However they are worded, all statements below give machine-learned estimates of the named method's results, not calculations or measurements. Some random noise has been added.

In surrogate DFT-r2SCAN, the work of separation associated with Al (111) bonded to Nb-terminated NbB2 (0001) with oxygen at an areal density of 1.7 nm^-2 in between (remark: not checked against measurements) is 2.96 J m-2.
Here the work of adhesion (energy per area to part the interface into relaxed surfaces, leaving the impurity where the energy is lower) for RuO2 (100) covered first with hydrogen at a dose of 1.3e15 cm^-2 and then with Cu (001) (remark: this method has passed no lab check, and failed one on pairs that react) is given by surrogate r2SCAN+rVV10 as about 2.1 J m-2.
The surrogate DFT-r2SCAN value of the relaxed adhesion energy (work per area to split the interface, minimized over which surface keeps the impurity) for Ru (0001) in contact with NbC (001) across an interface containing 3/4 ML of chlorine (remark: not checked against measurements) is 0.81 J m-2.
The surrogate r2SCAN+rVV10 data give the relaxed film-substrate work of separation for the Pd (001)/Y2O3 (110) boundary decorated with 0.20 ML of phosphorus (remark: this method failed a lab check: a work of adhesion's change between two substrates) as 1.53 J m-2.
Property: interfacial work of separation; system: an interface holding carbon impurities at 1.0e15 cm⁻² between Cu (111) and MgF2 (110) (remark: this method failed a lab check: a work of adhesion's change between two substrates); surrogate r2SCAN+rVV10 value: 0.5 J m-2.
For the relaxed work of separation (cost per unit area of detaching the film, with the impurity on the more favourable face) of Pd (111) bonded to TiN (110) with 13.6 atoms/nm² of manganese in between (remark: not checked against measurements), surrogate DFT-r2SCAN yields 3.9 J m-2.
This section concerns the NiAl (110)/CoSi2 (111) junction incorporating chlorine at a coverage of 0.62 ML (remark: this method has passed no lab check, and failed one on pairs that react), whose relaxed adhesion energy (work per area to split the interface, minimized over which surface keeps the impurity) in surrogate r2SCAN+rVV10 is 0.4 J m-2.
The surrogate DFT-r2SCAN value of the relaxed separation energy per unit area for La-terminated La2SiO5 (010) covered first with fluorine at a dose of 5.7e14 cm^-2 and then with TiN (001) (remark: not checked against measurements) is 1.6 J m-2.
